Crystal & Space group & Method & Remark & Result \\
\hline
Ba8PtGe2O14 & C2/m & ML-r2SCAN meta-GGA & - & electron effective mass m* 4.3 mₑ \\
Ga3Nb on amorphous SiO2 & - & ML-r2SCAN meta-GGA & a learned potential made the glass; this method failed a lab check & effective work function 4.31 eV \\
Gd$_{2}$Ca$_{2}$Te$_{2}$SeO$_{2}$ & P$\bar{1}$, triclinic & ML-r2SCAN meta-GGA & - & electron effective mass m* 1.32 mₑ \\
CaNa$_{2}$P$_{4}$O$_{12}$(1 0 1) surface & P4/nbm, tetragonal & ML-r2SCAN meta-GGA & - & DFT-r2SCAN adsorption energy of atomic fluorine 1.02 eV \\
TaDy$_{3}$O$_{4}$N$_{2}$(1 1 0) surface & Cmc2$_{1}$, orthorhombic & ML-r2SCAN meta-GGA & 4f levels left out & IP 4.97 eV \\
V$_{3}$Sb(100) (Pm$\bar{3}$n)/PtSe$_{2}$(0001) (P$\bar{3}$m1) interface & - & ML-r²SCAN+rVV10 & this method failed a lab check & W$_{sep}$ 1.98 J m⁻² \\
ZnS(110) (F$\bar{4}$3m) grown on InGaP$_{2}$(100) (P$\bar{4}$m2) [zincblende (110)] & - & ML-r²SCAN+rVV10 with HSE06 band edges & - & valence-band offset (ZnS minus InGaP$_{2}$) -1.11 eV \\
barium magnesium zinc nitride (BaMg$_{40}$Zn$_{7}$N$_{32}$) & Imm2, orthorhombic & ML-r²SCANh & - & predicted band gap 1.93 eV \\